Read every value below as a machine-learned estimate of what the stated method would give, not as a calculation or measurement. Some random noise has been added.

At the estimated HSE06 level, the sequential binding energy (energy with which the preformed neutral cluster holds one further neutral interstitial) for the vacancy-dopant cluster As4V in germanium with an extra S atom between lattice sites attached is 0.57 eV.
Estimated HSE06 puts the total complex binding energy (summed formation energies of the neutral constituents minus that of the neutral cluster) for a vacancy decorated with two Bi and one Te on adjacent substitutional sites in germanium at 6.0 eV.
We report the estimated HSE06 interstitial detachment energy (cost of moving the added interstitial far from the cluster, all species neutral) for the SeV complex in Ge after capturing an interstitial O atom as about 1.73 eV.
Using estimated HSE06, we find that the total binding energy for the vacancy-centred Bi3V cluster in germanium (remark: all defects neutral) is 4.68 eV.
Turning to a complex of an interstitial Ag atom and the La-on-Ge substitution at nearest-neighbour separation in SiGe, ordered as zinc blende (the real alloy is random), the estimated HSE06 defect binding energy (pair and separate parts all uncharged, positive means bound) amounts to 2.8 eV.
Note on one La atom in place of a host Si atom directly beside interstitial S in Si (Fd-3m): binding energy (separated minus paired, all defects neutral) with estimated HSE06 is 2.2 eV.
Turning to an empty Ge lattice site and the Mg-on-Si substitution on neighbouring sites in SiGe (F-43m) (remark: all defects neutral), the estimated HSE06 defect-defect binding energy amounts to 2.2 eV.
Going by estimated HSE06, the total association energy (energy released when the vacancy and all dopants come together, all species neutral) for a single Te3AsV defect in Si should be about 10.28 eV.
The estimated HSE06 value of the neutral-pair binding energy for the nearest-neighbour configuration of the Be-on-Ge substitution and Sr occupying one Ge site in germanium is 1.7 eV.
The pair stabilization energy (energy saved by combining two neutral defects into a neutral complex) obtained with estimated HSE06 for a substitutional Cd atom and Cr substituting for Ge side by side in Ge is 0.38 eV.
